| formula | symmetry | functional | E(VB) − E(VB−1) [eV] |
|---|---|---|---|
| RhCaCsCl6 | P-31c, no. 163 | ML-r2SCAN+rVV10 | 0.000 |
| RhSb5S8 | C2, no. 5 | ML-r²SCAN | 0.140 |
| TlCl | Fm-3m, no. 225 | ML-r²SCAN | 1.422 |
| K7O2I2Cl | I4/mmm, no. 139 | ML-r2SCAN+rVV10 | 0.000 |
| H2O | R-3m, no. 166 | ML-r2SCAN+rVV10 | 0.033 |
| Ag2CeRb2Se4 | C2/m, no. 12 | ML-r2SCAN+rVV10 | 0.316 |
| SOF2 | P2_1, no. 4 | ML-r²SCAN | 0.014 |
| Rb5LaW6O22 | C2 | ML-r²SCAN | 0.004 |